Machine-learning estimates, not calculations

Crystal & Theory & Remark & Work of separation [J/m^2] \\
\hline
cubic scandium oxide (100) on an orthorhombic Ag2BaSnS4 (001) substrate & estimated r2SCAN+rVV10 & - & 1.13 \\
hafnium disilicide (101) with a molybdenum (110) overlayer & estimated r2SCAN+rVV10 & this method has passed no lab check, and failed one on pairs that react & 3.91 \\
divanadium carbide (111) with an yttrium (0001) overlayer & estimated r2SCAN+rVV10 & this method has passed no lab check, and failed one on pairs that react & 3.32 \\
orthorhombic IrGe (011) on an orthorhombic Gd3GaO6 (110) substrate & estimated r2SCAN+rVV10 & this method failed a lab check: work of separation & 1.37 \\
cubic LaPb3 (100) on a tetragonal NbGa3 (001) substrate & estimated r2SCAN+rVV10 & - & 1.84 \\
Cc Ga2Se3(010) on R-3m RbPrSe2(10-14) & estimated r2SCAN+rVV10 & - & 0.56 \\
cubic tetrairon nitride (110) on a tetragonal molybdenum dioxide (101) substrate & estimated r2SCAN+rVV10 & - & 2.34 \\
P-421c Pd4Se(100) on Pm-3m KZnF3(110) & estimated r2SCAN+rVV10 & this method failed a lab check: work of separation & 0.63 \\
cubic TmAu (111) on a hexagonal AuSn (10-11) substrate & estimated r2SCAN+rVV10 & - & 2.58 \\
hexagonal magnesium (10-10) on a hexagonal LaZn5 (0001) substrate & estimated r2SCAN+rVV10 & - & 2.27 \\
I4/mmm VNi3(001) on I41/a ZrGeO4(001) & estimated r2SCAN+rVV10 & this method failed a lab check: work of separation & 2.78 \\
Pm-3m LaZn(110) on P42/mnm Ti2N(210) & estimated r2SCAN+rVV10 & - & 2.39 \\
polar orthorhombic hafnia-structured zirconia (210) with a lanthanum (111) overlayer & estimated r2SCAN+rVV10 & this method failed a lab check: a work of adhesion's change between two substrates & 1.83 \\
hexagonal niobium nitride (10-10) on an orthorhombic Rb2P3 (111) substrate & estimated r2SCAN+rVV10 & this method failed a lab check: work of separation & 0.78 \\
tetragonal CuAu (110) on a cubic rhodium (110) substrate & estimated r2SCAN+rVV10 & - & 3.72 \\
Pnma Co2Si(101) on Pm-3m VTc(110) & estimated r2SCAN+rVV10 & - & 5.27 \\